crystal	space group	system	functional	remark	result
Ir2Ag7ZnSc3	Pbam	-	ML-r2SCAN meta-GGA	-	formation energy per atom -0.33 eV/atom
amorphous Hf61In31La8 oxide	-	-	ML-r²SCAN with HSE06's shift	a learned potential made the glass; this method failed a lab check	estimated Tauc gap energy E_T 4.33 eV
Sn4GeTe4Se	R3m	-	ML-r2SCAN meta-GGA	-	high-frequency dielectric constant ε_∞ (r2SCAN) 31.7
Ce(001) deposited on HfO2(110) (polar orthorhombic hafnia structure)	-	-	ML-r²SCAN+rVV10	this method failed a lab check	work of interfacial separation per unit area 2.03 J/m²
CsC2N5	C2/c	(101) surface	ML-r2SCAN meta-GGA	-	ionization potential 6.52 eV
C7H6FNO5	P-1	-	ML-r²SCAN+rVV10	-	conduction-band effective mass 6.4 m₀
CuYBaSe3	Cmcm	substitutional lanthanum impurity at the barium site, growth conditions giving the lowest defect formation energy	ML-r²SCAN+rVV10 with HSE06 band edges	further charges may be stable	energy of defect formation with the Fermi level at the gap centre 0.25 eV
ML SnSe2/Al(111) interface	-	-	ML-r²SCAN+rVV10	-	unrelaxed interfacial cleavage energy 4.88 J/m²